# A fitted model's guesses (not simulated directly)

compound  space group  theory  hole mass [m_e]
Li8CeSe6  #148  ML-DFT (r2SCAN)  1.94
Rb3CdMn2Cl9  P-3m1  ML-r2SCAN+U  2.27
Rb3CdMg2F9  #164  ML-DFT (r2SCAN)  5.9
Ge3O3N2  Cmcm  ML-DFT (r2SCAN)  1.44
NiMo(SeO4)2  #1  ML-r2SCAN+U  5.6
LiYGe2O6  C2/c  ML-DFT (r2SCAN)  4.1
Ca2Tl4CdNiF12  #6  ML-DFT (r2SCAN)  4.3
Ag2CdGeS4  #7  ML-r2SCAN+rVV10  1.38
MgZnSi2N4  #7  ML-DFT (r2SCAN)  1.90
Zn4S3Cl2  #119  ML-r2SCAN+rVV10  1.13
Pr2O3  #164  ML-DFT (r2SCAN)  1.70
Cd4Cu3Te11Br9  #1  ML-DFT (r2SCAN)  2.87